One useful number: Cr2Ga2C has an ML-estimated electrical resistivity of 93 μΩ·cm.